YScO3(110)/Zn2SnO4(010) [spinel (110)] interface, lattice match 2 | ML-r²SCAN+rVV10 with HSE06 band edges | valence-band edge of YScO3 above that of Zn2SnO4 -0.49 eV
Na5Ga3Te (P63/mcm) | ML-DFT-r2SCAN | room-temperature resistivity 80 μΩ·cm
Ce(111) on a quartz-structured GeO2(0001) substrate | ML-r²SCAN+rVV10 (remark: this method failed a lab check) | work of separation W_sep 2.64 J/m^2
SrPbSiO4 (P212121), (011) face, from the bulk band edges | ML-DFT-r2SCAN | VBM depth below vacuum 5.76 eV